Task: estimate the ML-r2SCAN+rVV10 result for bcc Ta (110) deposited on TaN (10-10) (P-6m2) (remark: this method failed a lab check).
Answer: ideal work of separation 4.24 J/m2

Task: estimate the ML-r2SCAN result for the (101) face of Tl7Ga2BiS8 (Ibam, No. 72) (from the bulk band edges).
Answer: ionisation energy 4.84 eV

Task: estimate the ML-r2SCAN result for Zr8Ca3ON3 (P312, No. 149).
Answer: formation energy per atom -1.12 eV/atom

Q: What does ML-r2SCAN+rVV10 give for InSi2Sb (P-3m1, No. 164)?
A: The estimated bandgap energy is 0.00 eV.

Task: estimate the ML-r2SCAN+rVV10 result for the Co (10-10)–1L GeS interface.
Answer: unrelaxed work of separation W_sep 2.93 J/m2

Q: What does ML-r2SCAN give for the (101) face of Mg2Co4Sn (I4/mmm, No. 139)?
A: The specific surface energy is 1.35 J/m2.

Q: What does ML-r2SCAN+rVV10 with HSE06 band edges give for a H_i center in CaSr2Sb2 (P-3m1, No. 164) (in the growth environment that most promotes this defect) (remark: further charges may be stable)?
A: The formation energy for EF in the middle of the band gap is 1.03 eV.

Task: estimate the ML model of a dielectric-dependent hybrid with spin–orbit coupling result for the β-(Al0.375Ga0.625)2O3/β-(Al0.625Ga0.375)2O3 interface grown on β-AlIn0.25Ga0.75O3(−201) (remark: this method failed a lab check).
Answer: conduction band offset of β-Al1.25Ga0.75O3 with respect to β-Al0.75Ga1.25O3 0.45 eV

Task: estimate the ML-r2SCAN+rVV10 with HSE06 band edges result for hexagonal Cr2AlC (0001) deposited on tetragonal HgCdTe2 (100) [zincblende (110)] (remark: this method failed a lab check).
Answer: n-type SBH -0.54 eV

Task: estimate the ML-r2SCAN+rVV10 result for In3As4Br9 (R3m, No. 160) (remark: without LO-TO splitting).
Answer: maximum zone-center phonon frequency (no LO-TO splitting) 269 1/cm

Q: What does ML-r2SCAN give for IrPdPt3 (P-1, No. 2)?
A: The shear modulus μ is 80 GPa.

Task: estimate the ML-r2SCAN result for amorphous SiO2/HfO2 with an oxide layer of 50% Ce and 50% Y (remark: a learned potential made the glass; this method failed a lab check; the HfO2 is largely crystalline).
Answer: ΔVth -0.450 V

Q: What does ML-r2SCAN give for the (201) face of barium metatantalate (BaTa2O6) (Pnma, No. 62)?
A: The ionisation energy is 5.72 eV.

Task: estimate the ML-r2SCAN+rVV10 result for Ag2MnGeSe4 (Pmn2_1, No. 31).
Answer: effective mass of electrons 0.167 m₀

Task: estimate the ML-r2SCAN result for a neutral V_Cs center in Cs2Li2CeO4 (C2/m, No. 12) (under cesium-rich conditions).
Answer: formation energy E_f 3.36 eV

Task: estimate the ML-r2SCAN with hybrid band edges result for the 4H-SiC/a-Sr0.8Nb0.2O1.11N0.12 interface (remark: a learned potential made the glass; this method failed a lab check).
Answer: conduction-edge offset (Sr0.8Nb0.2O1.11N0.12 minus 4H-SiC) -0.49 eV

Task: estimate the ML-r2SCAN+rVV10 result for P-3m1 Nd2O2S(0001) on F-43m AlP(100) (remark: this method failed a lab check).
Answer: ideal work of separation 1.60 J/m2

Q: What does ML-r2SCAN give for Ba3Mg2Pa4As2O18 (Pbam, No. 55)?
A: The ε_inf is 4.18.

Q: What does ML-r2SCAN give for a neutral V_N center in Sc2Ti13N14 (P-3m1, No. 164) (under nitrogen-rich conditions)?
A: The formation energy E_f is 2.94 eV.

Q: What does ML-r2SCAN with HSE06 band edges give for a Pt5Ga3/Si (110) stack, with Sc segregated at the interface (remark: this method failed a lab check)?
A: The n-type SBH is 0.59 eV.

Q: What does ML-r2SCAN give for La3Mg15BiTe4Se17 (Ia-3)?
A: The B0 is 53 GPa.

Task: estimate the ML-r2SCAN+U result for KSrRhO3 (C2/m, No. 12).
Answer: estimated bandgap energy 0.86 eV

Q: What does ML-r2SCAN give for Be4Sn4PN7 (P2_1/c, No. 14)?
A: The B0 is 142 GPa.

Q: What does ML-r2SCAN+rVV10 give for Hf2CoB2 (P-62m, No. 189)?
A: The B0 is 206 GPa.